Estimates, from a fitted model

Columns: ML-estimated bulk modulus [GPa]; ML-estimated atomic volume [Å³]; ML-estimated thermal conductivity k [W/(m K)]; ML-estimated energy of formation [eV/at.]
PbSrBr6: 18 34 0.41 -1.34
W3Cd3N: 160 16.4 9 0.05
Au2MgLu: 100 19.3 40 -0.75
Fe1.82Ca0.18SiO4: 140 11.0 2.8 -2.31
Hf2.7Zr0.3N: 160 17.1 18 -1.10
tetragonal Fe3S0.33P0.67 [No. 82]: 160 11.8 3.2 -0.30
Nd2Zr1.96Hf0.04O7: 160 13.8 1.9 -3.82
ZnCaP2O7: 79 11.6 2.0 -2.71